Provenance: each value below was estimated by a machine-learned model emulating the named method, and none was calculated or measured. Some random noise has been added.

At the ML-predicted HSE06 level, the binding energy (neutral pair relative to its separate neutral parts, positive if bound) for a complex of one Ag atom in an interstitial position and F at an interstitial site at nearest-neighbour separation in HfO2 (Pca21) is 4.2 eV.
Modelling a defect pair in α-quartz SiO2 with the Hf-on-Si substitution next to an extra Au atom between lattice sites with ML-predicted HSE06, one finds that the neutral-pair binding energy is 0.6 eV.
Method: ML-predicted HSE06; property: pair binding energy (neutral charge states, negative if unbound); structure: a complex of a single Li atom replacing Si and one N atom in an interstitial position at nearest-neighbour separation in zircon, ZrSiO4; value: about 5.2 eV.
Density functional theory with ML-predicted HSE06 puts the binding energy (drop in energy from two distant neutral defects to one neutral pair) for an extra O atom between lattice sites next to the vanadium-on-Al substitution in α-Al2O3 at 5.2 eV.
The ML-predicted HSE06 data give the pair dissociation energy (energy needed to split the neutral pair into isolated neutral defects) for Ag on the Ge sublattice with an interstitial Sc atom as its nearest neighbour in quartz-type GeO2 as 6.7 eV.
Entry for a single H atom replacing Te adjacent to an extra Au atom between lattice sites in zinc-blende CdTe: ML-predicted HSE06 neutral-state binding energy = 1.5 eV.
Using ML-predicted HSE06, we find that the pair binding energy (energy of the isolated neutral defects minus that of the neutral pair) for F substituting for S paired with Li on the Mo sublattice at nearest-neighbour distance in monolayer MoS2 is 2.4 eV.
Question: For CdTe (F-43m) containing an extra B atom between lattice sites and a single Cd vacancy as nearest neighbours, what is the pair binding energy (energy of the isolated neutral defects minus that of the neutral pair) in ML-predicted HSE06? Answer: 3.1 eV.
The entry for Se substituting for P as a nearest neighbour of Ca occupying one Ga site in zinc-blende GaP records the ML-predicted HSE06 binding energy (cost of moving the two defects far apart, all species neutral) as 2.5 eV.
With ML-predicted HSE06, the pair binding energy for θ-Al2O3 with an interstitial Mn atom sitting right next to Cl substituting for O (remark: all defects neutral) is about -0.3 eV.
